Learned estimates of DFT results for known or invented materials

| Formula | Space group | Method | Width of hyperbolic range [eV] |
|---|---|---|---|
| Y3Sc5Ge10Ir3 | P21/c | ML-r2SCAN | 0.000 |
| AcScPd2 | P4/mmm | ML-r2SCAN | 0.000 |
| Ag5Sc12Mg10Hf9 | I4/mmm | ML-r2SCAN | 0.000 |
| Ca3Al10Ni10Ag2 | I4/mmm | ML-r2SCAN | 0.000 |
| Ga2Cu2Pa | P4/nmm | ML-r2SCAN | 0.000 |
| AuTa3Zr6La2 | C2/m | ML-r2SCAN | 0.000 |
| YMn4Sn6 | I-42m | ML-r2SCAN | 0.000 |
| SnGaO2 | R-3m | ML-r2SCAN | 1.403 |
| Cu2RhSr3 | Cmmm | ML-r2SCAN | 0.000 |
| Ni2MgLa4 | Cc | ML-r2SCAN | 0.000 |
| Sn2V4Nb3 | P-3m1 | ML-r2SCAN | 0.000 |
| InTeMo3Ir5S4 | P-62m | ML-r2SCAN | 0.000 |
| Mn2CrIr | P4/mmm | ML-r2SCAN | 0.000 |
| FeTaTi | I4mm | ML-r2SCAN | 0.000 |
| In4Fe | Ccce | ML-r2SCAN | 0.000 |
| PrPd2Sc2 | I4/mmm | ML-r2SCAN | 0.000 |
| NiYAs | P-62m | ML-r2SCAN | 0.000 |
| HfGe2NiRh2Al3 | P4/m | ML-r2SCAN | 0.000 |
| NiCoFe | Cmmm | ML-r2SCAN | 0.000 |
| In4Cu5 | P-3m1 | ML-r2SCAN | 0.000 |
| La2CrN3 | P-6 | ML-r2SCAN | 0.160 |
| Zr3Pd2In | P4/mmm | ML-r2SCAN | 0.000 |
| Ir6InY5 | Cmmm | ML-r2SCAN | 0.000 |
| Pt4Ta2La3Ca3N6 | P-4m2 | ML-r2SCAN | 0.150 |